Estimated by a model fitted to DFT

- HfO2 [Pca21], W on the Hf site next to W substituting for Hf: ML-HSE06 (remark: shallow levels aren't counted) CBM-referenced depth of ε(+2/+1) 2.74 eV